Estimates, from a fitted model

For each compound: ML-estimated thermal conductivity [W/mK]; ML-estimated bulk modulus K [gigapascals]
SrPPbS3F 0.75 35.3
Na3CdAgTe3 0.50 24.5
Er2C2O7 2.4 124
ScAgW2O8 2.0 130
Cd0.8Sr0.2F2 1.5 90
K0.8Ni1.6Se1.9S0.1 1.3 28.7
Ba0.23Sr0.77SnO3 3.2 167
Ti(GeO2)2 2.4 67
KGaS2 2.8 31.5
Rb4SnBr6 0.39 11.3
FeAs3F18 1.7 15.1
Si3Sb4 [#176] 5.4 39.9
Ca0.61Sr0.39F2 4.1 75
CaSrCdSb2 1.1 39.6
Sr4GdB3O10 1.5 91
Li2HoErF8 3.5 83
MgSe0.69S0.31 3.2 65
MgHF3 [#221] 6.2 61
CaMnSe3 1.3 47.7
Na2LuFeYF11 2.2 64
Co2O7 6.3 23.5
NbNiSn 6.7 147
Cu3NbS3.3Se0.7 2.9 44.7
Ba3Sb4Se3 0.9 34.1